the Al5Ge4Mo10Se14N9 (110) surface (P-42m) was studied in ML-r2SCAN, where its γ_surf equals 1.16 J m-2.

Within an ML model of a learned potential, non-crystalline 88SiO2-12TiO2 (mol%) is found to have a ρ of 2.24 g cm⁻³.

Within ML-HSE06, on the structure from r2SCAN+rVV10, Ga3NiPbSe4S (Pbca) is found to have an ion-clamped dielectric constant from the HSE06 hybrid functional of 8.1.

Within ML-r2SCAN, La2Y3Bi3 (Immm) is found to have a plasma frequency of 2.81 eV.

non-crystalline 46.2ZrO2-44HfO2-9.9Ta2O5 (mol%) was studied in ML-r2SCAN+rVV10 (remark: a learned potential made the glass), where its ΔE_f equals -3.56 eV atom⁻¹.

Within ML-r2SCAN with HSE06 band edges, Ga_i in Co3GaO6 (Ia-3) (remark: further charges may be stable) is found to have a donor level (+/0) above E_v of 2.99 eV.

CaFe6O11 (P63/mmc) was studied in ML-HSE06, where its predicted bandgap equals 0.10 eV.

Sc2Ni2Si (C2/c) was studied in ML-r2SCAN, where its plasma frequency equals 2.76 eV.